Surrogate-model predictions

SrSn(111) [Cmcm]/NbC(100) [Fm-3m] interface by estimated r2SCAN+rVV10 => interface separation energy 1.11 J/m²
P63/mmc Ti2AlC(0001) on R-3m MgCN2(11-20) by estimated r2SCAN+rVV10 (remark: this method failed a lab check: work of separation) => interface separation energy 2.16 J/m²
Pm-3m NbO(100) on P-3m1 SrMg2N2(0001) by estimated r2SCAN+rVV10 (remark: this method failed a lab check: work of separation) => interface separation energy 2.01 J/m²
R-3m PtCoO2(0001) on Pnnm CrB4(001) by estimated r2SCAN+rVV10 => interface separation energy 6.06 J/m²
HoMg(100) [Pm-3m]/Au(111) [Fm-3m] interface by estimated r2SCAN+rVV10 => interface separation energy 3.26 J/m²
YPt3(100) [Pm-3m]/PbTiO3(210) [P4mm] interface by estimated r2SCAN+rVV10 (remark: this method failed a lab check: work of separation) => interface separation energy 1.87 J/m²
Nb5Se4(110) [I4/m]/ZrGeO4(001) [I41/a] interface by estimated r2SCAN+rVV10 (remark: this method failed a lab check: work of separation) => interface separation energy 0.94 J/m²
TbTe(100) [Fm-3m]/Ti2N(110) [P42/mnm] interface by estimated r2SCAN+rVV10 => interface separation energy 2.03 J/m²
YSi2(10-11) [P6/mmm]/PdSi(101) [Pnma] interface by estimated r2SCAN+rVV10 => interface separation energy 1.91 J/m²
AuSn(0001) [P63/mmc]/GeTe(11-20) [R3m] interface by estimated r2SCAN+rVV10 (remark: this method failed a lab check: work of separation) => interface separation energy 1.08 J/m²
Fm-3m Ag(100) on C2/m CuNbO3(110) by estimated r2SCAN+rVV10 (remark: this method failed a lab check: work of separation) => interface separation energy 0.97 J/m²
TiSi2(010) [Fddd]/Pd3S(001) [Cmcm] interface by estimated r2SCAN+rVV10 => interface separation energy 3.16 J/m²
MgPd(100) [Pm-3m]/CoSi2(110) [Fm-3m] interface by estimated r2SCAN+rVV10 => interface separation energy 3.34 J/m²
F-43m CuI(110) on Pbcn CaB2O4(001) by estimated r2SCAN+rVV10 => interface separation energy 0.3 J/m²
PrB6(111) [Pm-3m]/V3Sb(111) [Pm-3n] interface by estimated r2SCAN+rVV10 => interface separation energy 2.95 J/m²
Pnma Ni2Ge(101) on I4/mmm Pa(110) by estimated r2SCAN+rVV10 => interface separation energy 3.96 J/m²
ScAs(100) [Fm-3m]/CsCl(100) [Pm-3m] interface by estimated r2SCAN+rVV10 (remark: this method failed a lab check: work of separation) => interface separation energy 0.35 J/m²
TaB2(10-11) [P6/mmm]/Os(0001) [P63/mmc] interface by estimated r2SCAN+rVV10 => interface separation energy 4.13 J/m²
NbIr(101) [P4/mmm]/NaH(100) [Fm-3m] interface by estimated r2SCAN+rVV10 (remark: this method failed a lab check: work of separation) => interface separation energy 1.14 J/m²
BaAg2(121) [Imma]/NiSb(10-11) [P63/mmc] interface by estimated r2SCAN+rVV10 => interface separation energy 1.69 J/m²
NiSi(111) [Pnma]/Mg(10-10) [P63/mmc] interface by estimated r2SCAN+rVV10 => interface separation energy 2.59 J/m²
LaSb(100) [Fm-3m]/MgS(100) [Fm-3m] interface by estimated r2SCAN+rVV10 (remark: this method failed a lab check: work of separation) => interface separation energy 0.43 J/m²
SrMg2N2(10-11) [P-3m1]/YN(100) [Fm-3m] interface by estimated r2SCAN+rVV10 => interface separation energy 1.34 J/m²
NiAs(10-10) [P63/mmc]/ZnTiO3(10-14) [R-3] interface by estimated r2SCAN+rVV10 (remark: this method failed a lab check: work of separation) => interface separation energy 0.53 J/m²